Surrogate-model predictions

Task: estimate the ML-r2SCAN meta-GGA result for diffusion of the Y<sub>Si</sub>-V<sub>Si</sub> complex in 4H-SiC (q=+3).
Answer: migration barrier 4.82 eV